These calculated values have been blurred a little, so none is exact

Within approximate hybrid DFT (HSE06), the complex formed by a C-on-Si antisite and an Al atom occupying a Si lattice site in 4H-carborundum (P6_3mc) is found to have a transition level ε(0/−) measured from the VBM of 0.65 eV.

In on Si's site next to interstitial Co in diamond cubic Si (Fd-3m) was studied in approximate hybrid DFT (HSE06) (remark: at or just beyond a band edge in HSE06), where its transition level ε(+/0) measured from the VBM equals -0.41 eV.

Within approximate hybrid DFT (HSE06), Cl on O's site next to Y on Zr's site in monoclinic ZrO2 (P21/c) (remark: the host may rearrange around Cl_O–Y_Zr(+2)) is found to have a transition level ε(4+/2+) measured from the VBM of 0.03 eV.

Within approximate hybrid DFT (HSE06), a vacancy of N next to interstitial H in BN (F-43m) (remark: v_N–H_i(-1) can rearrange into a lower defect; v_N–H_i can rearrange into a lower defect) is found to have a transition level ε(0/−) measured from the VBM of 5.47 eV.

Within approximate hybrid DFT (HSE06), the complex formed by H at an interstitial site and a Ti atom occupying a Hf lattice site in orthorhombic hafnium(IV) oxide (Pca2_1) (remark: some electrons of Ti_Hf–H_i(-6) may be the host's own; Ti_Hf–H_i(-6) may not be converged) is found to have a transition level ε(3−/6−) measured from the VBM of 5.63 eV.

The complex formed by the Ge vacancy and a B atom occupying a Si lattice site in zinc-blende SiGe (F-43m) (an ordered alloy) was studied in approximate hybrid DFT (HSE06) (remark: B_Si–v_Ge(+1) can rearrange into a lower defect; B_Si–v_Ge(0) can rearrange into a lower defect; at or just beyond a band edge in HSE06), where its transition level ε(+/0) measured from the VBM equals 0.2 eV.

A Mg atom occupying a Ge lattice site in α-quartz germanium(IV) oxide was studied in approximate hybrid DFT (HSE06) (remark: the host may rearrange around Mg_Ge(0)), where its transition level ε(0/−) measured from the VBM equals 2.1 eV.

An As atom occupying a N lattice site in wurtzite aluminium nitride was studied in approximate hybrid DFT (HSE06) (remark: As_N can rearrange into a lower defect), where its transition level ε(2+/+) measured from the VBM equals 0.56 eV.

The complex formed by a Ge atom occupying an Al lattice site and a C atom occupying an Al lattice site in α-aluminum(III) oxide was studied in approximate hybrid DFT (HSE06) (remark: C_Al–Ge_Al(-2) has rearranged away from the named sites; the host may rearrange around C_Al–Ge_Al(-2)), where its transition level ε(0/2−) measured from the VBM equals 5.83 eV.

The complex formed by a N atom occupying an O lattice site and a Be atom occupying a Ga lattice site in monoclinic gallium sesquioxide was studied in approximate hybrid DFT (HSE06), where its transition level ε(−/2−) measured from the VBM equals 3.36 eV.

Ge on La's site next to N on O's site in hexagonal La2O3 (P-3m1) was studied in approximate hybrid DFT (HSE06), where its transition level ε(2+/0) measured from the VBM equals 2.02 eV.

Within approximate hybrid DFT (HSE06), the complex formed by a Li atom occupying a Zn lattice site and a Li atom occupying a Zn lattice site in monoclinic indium gallium zinc oxide (P2/m) (an ordered alloy) is found to have a transition level ε(−/2−) measured from the VBM of 1.52 eV.

Within approximate hybrid DFT (HSE06), the complex formed by the O self-interstitial and a Ge atom occupying a Si lattice site in low quartz (silicon(IV) oxide) is found to have a transition level ε(0/−) measured from the VBM of 4.12 eV.

Within approximate hybrid DFT (HSE06), the complex formed by the Si vacancy and a C atom occupying a Si lattice site in β-trisilicon tetranitride (remark: the host may rearrange around C_Si–v_Si(-1); the host may rearrange around C_Si–v_Si(-2); C_Si–v_Si can rearrange into a lower defect) is found to have a transition level ε(−/2−) measured from the VBM of 2.35 eV.